These calculated values have been blurred a little, so none is exact.

If you need the impurity segregation energy from the bulk for P for Si in plane 1 (site 3, with 2 Ti, 1 Ge and 2 Si as neighbours) at a contact of amorphous Ti0.62(Si,Ge)0.38 on Si0.5Ge0.5, sample 1, approximate r²SCAN (VASP, relaxed, force limit: 0.01) gives -1.1 eV.
For B for Si in plane 1 (site 3, with 3 Co and 2 Si as neighbours) at a contact of amorphous Co0.50Si0.50 on Si, sample 4, the impurity segregation energy from the bulk expected from approximate r²SCAN (Ansatz, on VASP's structure, k points: 4) is about 0.17 eV.
Approximate r²SCAN (VASP, relaxed) predicts the impurity segregation energy from the bulk for sample 13 of the Si0.5Ge0.5/amorphous Ti0.50(Si,Ge)0.50 junction with B in place of Si at site 4 of plane 2 (adjacent to 2 Ti and 3 Si) to be about 0.4 eV.
Approximate HSE06 + SOC puts the impurity segregation energy from the bulk for substitutional Al on Si site 4 (2 Co and 3 Si neighbors) in layer 2 of the a-Co0.50Si0.50/Si interface (sample 1) at about -1.6 eV.
System: the Se-for-Si substitution at plane 1, site 1 (4-fold coordinated by Si) in a-Pt0.50Si0.50-on-Si contact sample 1; functional: approximate HSE06 + SOC; impurity segregation energy from the bulk: -1.64 eV.
